formula & space group & case & functional & remark & result \\
\hline
GeTiO4 & P3121 & at 300 K & ML-r2SCAN & - & κ_lat without phonon-isotope scattering 3.2 W m⁻¹ K⁻¹ \\
TiNi4Ga3 & I4/mcm & (211) surface & ML-r2SCAN & - & work function 4.5 eV \\
Na2ZnSn5 & Cc & (13-3) surface plane & ML-r2SCAN & - & ionisation energy 3.9 eV \\
As in the Ni matrix (T = 900 K) & - & - & ML-r2SCAN & - & free energy of solute segregation to grain boundaries -0.6 eV \\
tetragonal In2S3 (001)/cubic Al (111) interface & - & - & ML-r2SCAN+rVV10 & this method failed a lab check & work of separation 1.0 J/m² \\
NbPd5 & Cmmm & - & ML-r2SCAN & - & shear modulus of elasticity 77 GPa \\
Cd2Ta2O7 & P-1 & - & ML-r2SCANh & - & total (electronic + ionic) dielectric constant 18 \\
monolayer InSe on HfTe2 & - & - & ML-r2SCAN+rVV10 & - & work of adhesion W_adh for rigid separation 0.3 J/m² \\
Th2H2TeS2 & R-3m & (01-12) surface plane & ML-r2SCAN+rVV10 & - & surface energy per unit area 0.7 J/m² \\
ZrHfN & P4/nmm & (001) surface plane & ML-PBEsol & - & work function 2.9 eV \\
TlTaS3 & Pnma & interstitial H (H_i) & ML-DD-RSH-CAM & further charges may be stable & (+/0) donor level above the valence band 1.1 eV \\
MgPbAs14 & Pnma & - & ML-r2SCAN & - & hole effective mass 1.0 m₀ \\
ZrAs2S7 & Fddd & neutral vacancy on the S sublattice (V_S), S-rich & ML-r2SCAN+rVV10 & - & formation energy 0.5 eV \\
K5(PO4)Te & P4/nmm & (100) surface plane, from the bulk band edges & ML-r2SCAN & - & ionisation energy 2.6 eV \\
BaCa5O6 & C2/m & Mg-for-Ca substitution (Mg_Ca), in the growth that favours it most & ML-r2SCAN with HSE06 band edges & further charges may be stable & defect formation energy with E_F halfway between the VBM and CBM 0.7 eV \\
amorphous TeO2-TiO2-B2O3 (40.4 mol% TiO2 and 12.4 mol% B2O3, balance TeO2) & - & - & ML-r2SCAN+rVV10 & a learned potential made the glass & mass density 4.4 g/cm^3 \\
AgW(PO4)2 & P-3m1 & - & ML-HSE06 & - & estimated electronic band gap 1.6 eV \\
amorphous Ta2O5-HfO2-Na2O (31.9 mol% HfO2 and 11.8 mol% Na2O, balance Ta2O5) & - & - & ML-r2SCAN+rVV10 & a learned potential made the glass & mass density 7.6 g/cm^3 \\
Hf2SiO6 & P42/mnm & - & ML-HSE06 & - & total (electronic + ionic) dielectric constant 22 \\
3C-SiC (110)–Ti2AlC interface & - & - & ML-r2SCAN with HSE06 band edges & this method failed a lab check & Schottky barrier Φ_n 0.4 eV \\
tetragonal MnPt (001) on cubic ZnGa2O4 (100) & - & - & ML-r2SCAN+rVV10 with HSE06 band edges & this method failed a lab check & Schottky barrier Φ_n 0.8 eV \\
amorphous Ta2O5/Al2O3-doped HfO2 (13.6 mol% Ta2O5 and 9.9 mol% Al2O3) & - & - & ML-r2SCAN+rVV10 & a learned potential made the glass & formation energy -3.5 eV atom⁻¹ \\
monolayer BiOCl on Pb(110) & - & - & ML-r2SCAN+rVV10 & - & work of adhesion W_adh for rigid separation 0.3 J/m² \\
Ba9Na3Y8 & Cm & - & ML-r2SCAN+rVV10 & - & bulk modulus K 15 GPa \\